ZnCo3Fe7GeMn16 in Cm by ML-r2SCAN+U → largest atom-resolved magnetic moment 3.76 Bohr magnetons
Mg$_{2}$VTe$_{10}$Ru$_{4}$Au$_{3}$ in P2/m by ML-r2SCAN+rVV10 → largest atom-resolved magnetic moment 2.14 Bohr magnetons
MnMo$_{35}$N$_{18}$ in Cm by ML-r2SCAN meta-GGA → largest atom-resolved magnetic moment 3.30 Bohr magnetons
Hf$_{4}$Ni$_{8}$HgO$_{19}$ in P$\bar{1}$ by ML-r2SCAN+U → largest atom-resolved magnetic moment 1.72 Bohr magnetons
CsRb$_{3}$Al$_{3}$VCl$_{12}$ in R$\bar{3}$ by ML-r2SCAN+rVV10 → largest atom-resolved magnetic moment 2.44 Bohr magnetons
V2Cr2PdRhS8 in C2/m by ML-r2SCAN meta-GGA → largest atom-resolved magnetic moment 2.67 Bohr magnetons
MnPd$_{3}$La$_{2}$ in Pnma by ML-r2SCAN meta-GGA → largest atom-resolved magnetic moment 4.0 Bohr magnetons
Na2Ir5H3 in I4/mmm by ML-r2SCAN meta-GGA → largest atom-resolved magnetic moment 0.334 Bohr magnetons